Machine-learning estimates, not calculations

formula	functional	remark	work of separation [J/m2]
trinickel silicide (111) grown on platinum (111)	ML-predicted r2SCAN+rVV10	-	4.21
tantalum phosphide (001) grown on rubidium fluoride (100)	ML-predicted r2SCAN+rVV10	this method failed a lab check: work of separation	0.73
Pm-3m TmTl(111) on P63/mmc Ru(10-11)	ML-predicted r2SCAN+rVV10	-	3.45
Im-3m Mo(100) on F-43m GaAs(110)	ML-predicted r2SCAN+rVV10	this method failed a lab check: work of separation	2.86
P63/mmc Ti2GaC(0001) on F-43m GaP(110)	ML-predicted r2SCAN+rVV10	this method failed a lab check: work of separation	3.4
C2/m Ga2O3(100) on P63/mmc MgMoN2(10-12)	ML-predicted r2SCAN+rVV10	-	1.18
P6/mmm LaGa2(0001) on Fm-3m Rh2P(110)	ML-predicted r2SCAN+rVV10	-	2.87
vanadium (110) grown on CuAl (10-1)	ML-predicted r2SCAN+rVV10	-	3.61
tantalum disilicide (10-11) grown on diniobium carbide (100)	ML-predicted r2SCAN+rVV10	-	4.3
platinum (100) grown on Ti3AlN (110)	ML-predicted r2SCAN+rVV10	-	6.82
niobium ditelluride (20-1) grown on gold (111)	ML-predicted r2SCAN+rVV10	-	0.93
ytterbium (111) grown on NbIr (110)	ML-predicted r2SCAN+rVV10	-	2.74
palladium (111) grown on potassium tetrachloropalladate(II) (001)	ML-predicted r2SCAN+rVV10	this method failed a lab check: work of separation	0.45
Sc5Si3 (10-10) grown on cadmium telluride (110)	ML-predicted r2SCAN+rVV10	this method failed a lab check: work of separation	1.53
lithium telluride (110) grown on Lu2WO6 (001)	ML-predicted r2SCAN+rVV10	-	0.82
Im-3m Nb(111) on P6/mmm YSi2(11-20)	ML-predicted r2SCAN+rVV10	-	3.11
Fe3Al2Si4 (010) grown on cesium hexachlorostannate (110)	ML-predicted r2SCAN+rVV10	this method failed a lab check: work of separation	1.29
tetragonal yttrium disilicide (001) grown on AuSn4 (010)	ML-predicted r2SCAN+rVV10	-	1.18
cadmium (10-10) grown on iridium oxide (101)	ML-predicted r2SCAN+rVV10	-	1.84
CoGa3 (111) grown on Cu3Au (111)	ML-predicted r2SCAN+rVV10	-	2.37
TiIr3 (100) grown on CaAg (001)	ML-predicted r2SCAN+rVV10	-	3.19
P6/mmm ScB2(0001) on P6222 TaGe2(0001)	ML-predicted r2SCAN+rVV10	-	4.06
Co2FeAl (110) grown on TmAu (110)	ML-predicted r2SCAN+rVV10	-	3.06
YGe3 (010) grown on AgScSe2 (10-12)	ML-predicted r2SCAN+rVV10	this method failed a lab check: work of separation	1.61